Estimates, from a fitted model

Columns: ML-estimated E_g [electron volts]; ML-estimated high-frequency permittivity
Zn0.96Ni0.04Fe2O4 is 1.89, 4.8
PbBr1.8I0.2 (Pnma, orthorhombic) is 3.38, 5.9
CaTiO0.16S2.84 is 0.86, 10
Sb0.73Bi0.27SeI is 1.46, 11
Cs3Pr6ClO10 is 4.34, 3.7
Tm2Ru2O7 is 0.70, 6.7
LaMg2SbO6 is 4.46, 3.6
Yb0.08LuV2Bi0.92O8 is 2.69, 4.7
CdBr0.95I0.05F is 4.40, 3.4
Rb0.73Cs0.27EuBr3 is 2.93, 2.7
Mg0.5Cd0.5S is 3.52, 4.4
PbTe0.6Se0.315Bi0.035S0.05 is 0.28, 27
RbInO2 is 3.63, 3.7
Li2Zn0.9Hg0.1SnS4 is 2.79, 4.6
Lu0.8In0.2GdV2O8 is 3.50, 4.1
Tl2SiAs2O6 is 3.31, 4.0
Ti0.75Si0.25S2 (P-3m1) is 0.85, 12
Zn0.87Cd0.13S is 3.34, 5.1
TiSe1.4O0.6 (Pa-3) is 0.28, 13
Sr0.6Ca1.4NbN3 is 2.48, 5.8
Ba3Co2S6 is 1.20, 5.6
Rb2ZrI4Br2 (Fm-3m, cubic) is 2.24, 3.9
Rb0.1Cs0.9GdZnTe3 is 2.08, 6.5
Rb2Se2S7 (Ama2, orthorhombic) is 2.27, 4.5